The ML-estimated thermal conductivity of InCu0.88Ag0.1Te1.92S0.08 at room temperature is 1.8 W/(m K).
Property summary for ErZr4S8: ML-estimated thermal conductivity κ, 6.7 W/m·K.
Recall: the ML-estimated thermal conductivity of Ho3LaSe6 is 1.1 W/mK.
props['MgSi0.9Ge0.1N2Yb0.02O0.03 [Pna21]']['ML-estimated thermal conductivity'] = '51 W/(m K)'
The ML-estimated thermal conductivity of LaCd3N3 lies near 6.4 W/(m K).
pretty sure the ML-estimated thermal conductivity of Ba4Ge13P16 is 3.76 W/(m K)
Hint: LaSeHO5 has an ML-estimated heat conductivity of 1.99 W/(m K).
Room-temperature ML-estimated total thermal conductivity of Rb5SiP3: 0.64 W/(m K)